Bi2OS2 (P42/m), (100) surface | ML-r2SCAN+rVV10 | valence band maximum below the vacuum level 5.33 eV
Fm-3m NaF(100) on P63mc CdBr2(0001) [4H polytype] | ML-r2SCAN+rVV10 (remark: this method failed a lab check) | work per unit area to separate the interface into two free surfaces 0.18 J/m2
MgAl2AgP11 (P21) | ML-hybrid DFT (HSE06) | electronic contribution to the dielectric constant 9.0
Pb3GeS4 (Pm), Pb_S center | ML-r2SCAN+rVV10 with HSE06 band edges (remark: further charges may be stable) | E(+/0) - E_VBM 0.73 eV
Ta2Ti4V3Te4F8 (Pmmm) | ML-r2SCAN+rVV10 | ΔHf -2.09 eV per atom
Sr6PN3 (Ia-3) | ML-DFT (r2SCAN) | bulk elastic modulus 46.8 GPa
Rb2BaNaInHF8 (P-1) | ML-hybrid DFT (HSE06) | estimated Eg 5.36 eV
amorphous SiO2/HfO2 with a mixed-oxide dipole layer (75% Be, 25% La) | ML-DFT (r2SCAN) (remark: a learned potential made the glass; this method failed a lab check; the HfO2 is largely crystalline) | shift in threshold voltage -0.168 V
Sr2FeAl3S8 (P21) | ML-DFT (r2SCAN) | modulus of rigidity (G) 19.2 GPa
amorphous Nb41Ti33Y16Ni10 oxide | ML-r2SCAN+rVV10 (remark: a learned potential made the glass) | formation energy per atom (E_form) -3.11 eV per atom
Ir5Ge4 (Cmm2) | ML-DFT (r2SCAN) (remark: without LO-TO splitting) | maximum zone-center phonon frequency (no LO-TO splitting) 290 1/cm
amorphous Si19.5B7.8Y5.3Zr2.8O64.5 | ML-r2SCAN+rVV10 (remark: a learned potential made the glass) | modulus of elasticity 65 GPa